Rough figures, taken from calculations and perturbed at random

Q: What does approximate HSE06 give for a vacancy on the Si sublattice directly beside substitutional O on the C site in 3C-SiC (remark: v_Si can rearrange into a lower defect)?
A: The binding energy (attraction positive) for O_C(+1) + v_Si(-1) → O_C–v_Si(0) is 4.35 eV.

Q: What does approximate HSE06 give for a complex of an In atom occupying a Ga site and substitutional Li on the Ga sublattice in β-Ga2O3 (remark: the host may rearrange around In_Ga–Li_Ga(+2))?
A: The fixed-charge binding energy for In_Ga(0) + Li_Ga(+1) + h⁺ → In_Ga–Li_Ga(+2) is 0.33 eV.

Q: What does approximate HSE06 give for the 1NN complex of the N_O substitutional defect with an interstitial F atom in crystalline InGaZnO4, with Ga and Zn ordered in rows (remark: N_O–F_i can rearrange into a lower defect; F_i can rearrange into a lower defect)?
A: The complex binding energy, N_O(0) + F_i(-1) → N_O–F_i(-1) is 0.08 eV.

Task: estimate the approximate HSE06 result for one F atom in place of a host O atom next to one Zr atom in place of a host Hf atom in monoclinic HfO2 [P21/c].
Answer: binding energy (positive if they attract) (between neutral defects) 0.76 eV

Q: What does approximate HSE06 give for a nearest-neighbor pair of a hydrogen interstitial and indium in place of one gallium atom in wurtzite GaN [P63mc]?
A: The neutral binding energy is 0.21 eV.

Q: What does approximate HSE06 give for W on Hf's site next to interstitial H in HfZrO4 [Pc] (an ordered alloy)?
A: The charge-neutral pair binding energy is 1.52 eV.

Q: What does approximate HSE06 give for an empty O lattice site as a nearest neighbour of a vacancy on the Al sublattice in α-Al2O3 [R-3c] (remark: v_Al can rearrange into a lower defect)?
A: The binding energy of the complex formed via v_Al(-2) + v_O(+2) → v_Al–v_O(0) is 3.05 eV.

Task: estimate the approximate HSE06 result for the La_Zr substitutional defect with substitutional Ge on the Zr site as its nearest neighbour in monoclinic ZrO2.
Answer: binding energy at E_F = mid-gap 0.31 eV